Estimates, from a fitted model

# ML-estimated lattice thermal conductivity [W/(m K)]; ML-estimated shear modulus G [GPa]; ML-estimated polycrystalline bulk modulus [GPa]; ML-estimated volume per atom [Å³]; ML-estimated coefficient of thermal conductivity [W/mK]
YbRh3Si7 (ytterbium rhodium silicide): 5.3 84 170 14.88 6.6
Ge1 Sb2 Zn1: 7.3 28.6 57 28.1 7.4
CsMgAs: 2.0 16.3 23 31.0 2.3
Mg1 Ni2 P2 Ti1: 5.4 78 150 13.16 3.3
MoNb0.0294Mn0.9506 intermetallic (Fm-3m): 13 87 190 13.83 15
Br1 Ho1 Se1: 2.7 15.7 26 30.2 2.3
As2 Ga1 Sm1: 3.0 40.6 80 22.0 4.9
Ta0.81Co0.85SbRh0.15: 2.6 72 150 17.81 3.0